ML estimates for known or invented materials (not calculations):

interface between ZrZn₂ and 3C-SiC(110); ML-r²SCAN with HSE06 band edges (remark: this method failed a lab check); electron barrier height 0.52 eV
interface between Fe₃Si and GaN(10-10); ML-r²SCAN with HSE06 band edges (remark: this method failed a lab check); electron barrier height 0.95 eV
interface between MoNi₃ and CdZnTe₂(001); ML-r²SCAN with HSE06 band edges (remark: this method failed a lab check); electron barrier height 0.87 eV
interface between ScAg and AlAs(001); ML-r²SCAN with HSE06 band edges (remark: this method failed a lab check); electron barrier height 0.47 eV
interface between PdPb₂ and BP(110); ML-r²SCAN with HSE06 band edges (remark: this method failed a lab check); electron barrier height 1.29 eV
interface between ZrGa and InGaP₂(110); ML-r²SCAN with HSE06 band edges (remark: this method failed a lab check); electron barrier height 0.74 eV
interface between TiH₂ and AlN(000-1); ML-r²SCAN with HSE06 band edges (remark: this method failed a lab check); electron barrier height 1.77 eV
interface between YH₂ and H-terminated diamond(001); ML-r²SCAN with HSE06 band edges (remark: this method failed a lab check); electron barrier height 4.07 eV